Approximate values from a learned model (not first-principles results)

Task: estimate the ML-r2SCAN meta-GGA result for Nb6Si5 in Ibam, #72.
Answer: ħω_p (max) 2.99 eV